Estimated by a model fitted to DFT

We ran estimated HSE06 on the nearest-neighbour configuration of an interstitial Cr atom and an extra O atom between lattice sites in germanium (remark: shallow levels aren't counted) and found that its charge transition level (+1/0) below the conduction band minimum is 0.06 eV.
When a complex of an extra Mn atom between lattice sites and Ni at an interstitial site at nearest-neighbour separation in wurtzite AlN is calculated with surrogate HSE06 (remark: shallow levels aren't counted), the thermodynamic +2/+1 level above the valence band is 2.1 eV.